# Estimates from a network trained on simulations (not first-principles results)

ML-DFT-r2SCAN predicts that MgNi6Cu (space group Fm-3m) has a largest atomic magnetic moment of 0.61 μ_B. ML-r²SCAN+rVV10 predicts that NaSnS4 (space group P21/c) has a bulk modulus (K) of 26 GPa. ML-r²SCAN+rVV10 predicts that O2GeSe (space group No. 63) has a N(EF) including spin-orbit coupling of 0.140 per eV per atom. ML-r²SCAN+rVV10 gives Ba2NiRh (space group No. 160) an imaginary dielectric function ε2 (interband only) at 1 eV of 19.9.